Within ML-r²SCAN, the (411) surface of tetragonal Co₅Si₂B in I4/mcm is found to have a γ_surf of 2.08 J/m^2.
Within ML-r²SCAN, the (311) surface of cubic PdAgZn₂ intermetallic in Fm-3m is found to have a γ_surf of 1.23 J/m^2.
The (221) surface of Tb2Sc14Mn8C3N21 in Pm-3m was studied in ML-r²SCAN, where its γ_surf equals 1.87 J/m^2.
The (100) surface of monoclinic Mg₃Ni₄Al₂ intermetallic in C2/m was studied in ML-r²SCAN, where its γ_surf equals 1.30 J/m^2.